formula  symmetry  system  theory  remark  result
CuS/GaN(0001) interface  -  -  ML-r2SCAN meta-GGA  -  interface energy E_int 1.5 J m⁻²
CuHfCl7  P2/c  -  ML-HSE06 hybrid DFT  -  estimated energy band gap 1.8 eV
Ge0.37Si0.06Se0.57 glass  -  -  ML-r2SCAN with HSE06's shift  a learned potential made the glass; this method failed a lab check  estimated Tauc band gap 1.3 eV
HfO2–HfOs interface  -  -  ML-r2SCAN meta-GGA  a learned potential made the glass  unrelaxed work of separation 3.8 J m⁻²
GaP3O9  Cc  -  ML-r2SCAN meta-GGA  -  total (electronic + ionic) dielectric constant 5.8
Na12Ta3NbO16  I-43m  Na and Nb on each other's sites, charge: 0  ML-r2SCAN meta-GGA  -  energy cost of swapping two nearby atoms 2.6 eV
CaTi2Ga4  I4/mmm  -  ML-r2SCAN meta-GGA  -  unscreened plasma frequency 3.1 eV
tetragonal SrGa4(112) on tetragonal Ca2ZnN2(001)  -  -  ML-r2SCAN+rVV10  this method failed a lab check  work of separation 0.9 J m⁻²
C2H4O2SeTe  Pc  -  ML-HSE06 hybrid DFT  -  estimated energy band gap 2.9 eV
Fm-3m MgO(100) on R-3m Y2C(0001)  -  -  ML-r2SCAN+rVV10  this method failed a lab check  work of separation 0.9 J m⁻²
amorphous SiO2/HfO2 with a mixed-oxide dipole layer (75% Sc, 25% Sm)  -  -  ML-r2SCAN meta-GGA  a learned potential made the glass; this method failed a lab check; the HfO2 is largely crystalline  ΔVt -0.22 V
W8MnTe4S8  R-3m  (10-17) surface  an ML model of the study of adsorption in HSE06+D4 (starting from r2SCAN's structures)  -  energy of adsorption of nitrogen from D4-corrected HSE06 0.4 eV
Ta3Rh4P4  Immm  (103) surface  ML-r2SCAN meta-GGA  -  E_surf 1.4 J m⁻²
KTaO3/Y0.5Bi0.5Ga0.75Lu0.25O3 (substrate: KTa0.5Sb0.5O3(001))  -  -  an ML model of a dielectric-dependent hybrid+SOC  this method failed a lab check  VBO (KTaO3 relative to Y0.5Bi0.5Ga0.75Lu0.25O3) -1.0 eV
Mg5Ni6Sn  Cmmm  -  ML-r2SCAN meta-GGA  -  ΔEf -0.2 eV atom⁻¹
P63/mmc Mo2GaC(0001) on R3m GeTe(11-20)  -  -  ML-r2SCAN+rVV10 with HSE06 band edges  this method failed a lab check  n-type SBH 0.4 eV